Calculated results with some random noise added

Q: What does approximate DFT-HSE06 give for a defect pair of substitutional N on the O site and substitutional N on the O site in InGaZnO4 [No. 10] (ordered alloy structure)?
A: The binding energy (positive if they attract) (N_O(-1) + N_O(-1) → N_O–N_O(-2)) is -0.25 eV.

Task: estimate the approximate DFT-HSE06 result for a defect pair of a substitutional Sn dopant and a Cr interstitial in Si.
Answer: binding energy (positive if they attract) (Sn_Si(0) + Cr_i(+1) → Sn_Si–Cr_i(+1)) 0.73 eV